Rough figures, taken from calculations and perturbed at random

BN [F-43m], Mn migration by the interstitial mechanism, zinc-blende, charge 0, unpaired electrons: 1 | approximate r2SCAN meta-GGA (remark: If the spin changes on the way, to 3 unpaired electrons, the barrier in r2SCAN could be as low as 1.60 eV; If the spin changes on the way, to 3 unpaired electrons, the barrier in HSE06 could be as low as 1.38 eV) | migration barrier for 3D diffusion 2.09 eV
β-Ga2O3, vacancy-mediated Mg diffusion on the Ga sublattice, q=-4 | approximate HSE06 hybrid DFT (remark: The guest and the vacancy have formal charges of one sign, so they may repel, and be kept together only by the definition) | energy barrier for migration along [0 1 0] 2.01 eV
rock-salt NTi, migration of the He interstitial | approximate r2SCAN meta-GGA | migration barrier for 3D diffusion 1.29 eV
zircon-type HfO4Si, migration of the P interstitial, q=+5 | approximate r2SCAN meta-GGA (remark: r2SCAN's barrier changed by -0.31 eV from the smaller supercell to the larger, so it may not be converged in the cell's size; In r2SCAN a form with the displaced host atom further from the guest, or the host further rearranged, lies up to 0.6 eV below the lowest compact form) | energy barrier for migration along [0 0 1] 1.36 eV
diamond-cubic Ge, migration of the Ni interstitial, q=0 | approximate r2SCAN meta-GGA | migration barrier for 3D diffusion 0.31 eV
zinc-blende SeZn, migration of the Ni interstitial, q=+1, unpaired electrons: 1 | approximate r2SCAN meta-GGA (remark: The search reached its limit of time before it had tried every likely hop, so a lower path is likelier than usual) | migration barrier for 3D diffusion 0.12 eV
BAs [F-43m], Ru migration by the interstitial mechanism, zinc-blende, charge 0, unpaired electrons: 2 | approximate r2SCAN meta-GGA | migration barrier for 3D diffusion 2.32 eV
bcc Mo, vacancy-mediated Zn diffusion on the Mo sublattice | approximate r2SCAN meta-GGA | migration barrier for 3D diffusion 0.47 eV